Machine-learning estimates, not calculations

- P4/mmm TiAlN2(001) [rock salt (100)] on P63/mmc C(0001): estimated r2SCAN+rVV10 work of separation 0.8 J/m²
- hexagonal YCu$_{5}$(10$\bar{1}$0) on top of orthorhombic GeSe(100): estimated r2SCAN+rVV10 (remark: this method failed a lab check: work of separation) work of separation 1.7 J/m²
- ilmenite-type CaSnO$_{3}$(01$\bar{1}$2) on top of tetragonal Si$_{3}$Ge(210) [diamond structure (310)]: estimated r2SCAN+rVV10 work of separation 1.9 J/m²
- Pbcn W2C(010) on P4/mmm MnIr(112): estimated r2SCAN+rVV10 work of separation 4.5 J/m²
- Zn(0001)/Ca-ended CaZrO$_{3}$(010) interface: estimated r2SCAN+rVV10 (remark: this method failed a lab check: a work of adhesion's change between two substrates) work of separation 0.9 J/m²
- P-1 Te3SeO8(001) on P63mc CdS(11-20): estimated r2SCAN+rVV10 work of separation 0.2 J/m²
- NaCl-type HgPo(110) on top of trigonal SrSb$_{2}$O$_{6}$(10$\bar{1}$1): estimated r2SCAN+rVV10 (remark: this method failed a lab check: work of separation) work of separation 0.6 J/m²
- P63/mmc Tc(0001) on R-3 ZnPdF6(0001): estimated r2SCAN+rVV10 (remark: this method failed a lab check: work of separation) work of separation 3.7 J/m²
- P42/mnm CrO2(110) on Cmcm SrSn(010): estimated r2SCAN+rVV10 work of separation 2.2 J/m²
- hexagonal WN(0001) on top of SiO$_{2}$(001) (P4$_{1}$2$_{1}$2): estimated r2SCAN+rVV10 (remark: this method failed a lab check: work of separation) work of separation 2.6 J/m²
- orthorhombic RuB$_{2}$(001) on top of trigonal CaMg$_{2}$Sb$_{2}$(10$\bar{1}$1): estimated r2SCAN+rVV10 (remark: this method failed a lab check: work of separation) work of separation 2 J/m²
- orthorhombic MoGe$_{2}$(101) on top of WC-type ZrTe(11$\bar{2}$0): estimated r2SCAN+rVV10 work of separation 1.9 J/m²
- orthorhombic ZnSb(010) on top of half-Heusler LiAlSi(110): estimated r2SCAN+rVV10 work of separation 1.2 J/m²
- Pm-3m LuPd(110) on Cmcm NiB(110): estimated r2SCAN+rVV10 work of separation 3.3 J/m²
- CrSi2-type TaGe$_{2}$(0001) on top of antifluorite K$_{2}$Te(111): estimated r2SCAN+rVV10 (remark: this method failed a lab check: work of separation) work of separation 0.5 J/m²
- trigonal Ti$_{3}$O(0001) on top of monoclinic Pd$_{5}$B$_{2}$(201): estimated r2SCAN+rVV10 work of separation 4.8 J/m²
- R-3c CaCO3(21-34) on Pnma BaCu2Se2(001): estimated r2SCAN+rVV10 work of separation 0.9 J/m²
- tetragonal FePd(101) on top of rhombohedral Pt$_{3}$Te$_{4}$(0001): estimated r2SCAN+rVV10 work of separation 1.6 J/m²
- hexagonal MoC(10$\bar{1}$0) on top of orthorhombic perovskite BaTiO$_{3}$(010): estimated r2SCAN+rVV10 (remark: this method failed a lab check: work of separation) work of separation 1.3 J/m²
- cementite-type Cr$_{3}$C(011) on top of cubic La(100): estimated r2SCAN+rVV10 work of separation 3.4 J/m²
- Zr(0001)/ZrN(001) interface: estimated r2SCAN+rVV10 (remark: this method has passed no lab check, and failed one on pairs that react) work of separation 3 J/m²
- orthorhombic BaPdS$_{2}$(010) on top of chalcopyrite CaGeN$_{2}$(100): estimated r2SCAN+rVV10 work of separation 1.2 J/m²
- TaN(10$\bar{1}$0) (P$\bar{6}$m2) on top of rhombohedral InSe(0001): estimated r2SCAN+rVV10 (remark: this method failed a lab check: work of separation) work of separation 0.3 J/m²
- BaNiO₃(101̄0) deposited on SnWO₄(010): estimated r2SCAN+rVV10 work of separation 1.5 J/m²
- tetragonal TiAlN$_{2}$(001) [rock salt (100)] on top of tetragonal InGaP$_{2}$(001) [zincblende (100)]: estimated r2SCAN+rVV10 (remark: this method failed a lab check: work of separation) work of separation 1.8 J/m²
- cubic MgPd(110) on top of tetragonal Zr$_{3}$GeO$_{8}$(001): estimated r2SCAN+rVV10 (remark: this method failed a lab check: work of separation) work of separation 1.4 J/m²
- I41/amd Mo2N(001) on F-43m SiGe(110): estimated r2SCAN+rVV10 (remark: this method failed a lab check: work of separation) work of separation 2.5 J/m²
- Al(111)/TiN(001) interface: estimated r2SCAN+rVV10 (remark: this method has passed no lab check, and failed one on pairs that react) work of separation 1.3 J/m²
- hexagonal Tb(10$\bar{1}$1) on top of L12 TmIn$_{3}$(110): estimated r2SCAN+rVV10 work of separation 2.5 J/m²
- I-42m Cu2CdSiTe4(110) on P3121 Te(10-10): estimated r2SCAN+rVV10 work of separation 0.4 J/m²
- trigonal CaI$_{2}$(0001) on top of cubic AlP(100): estimated r2SCAN+rVV10 work of separation 0.2 J/m²
- CsCl-type TiRe(100) on top of C11b TaNi$_{2}$(110): estimated r2SCAN+rVV10 work of separation 5.3 J/m²